Estimated by a model fitted to DFT

a film of WN(10-12) on Sn(110) was studied in surrogate r2SCAN+rVV10, where its work of interfacial separation equals 2.75 J/m^2.

a film of Os(10-11) on CaBr2(110) was studied in surrogate r2SCAN+rVV10 (remark: this method failed a lab check: work of separation), where its work of interfacial separation equals 0.51 J/m^2.